amorphous Al48Ta31Si21 oxide by ML-r2SCAN (remark: a learned potential made the glass) → predicted gap with tail states 3.8 eV
Ge24Se21Te55 glass by ML-HSE06 (remark: a learned potential made the glass) → predicted gap without tail states 1.5 eV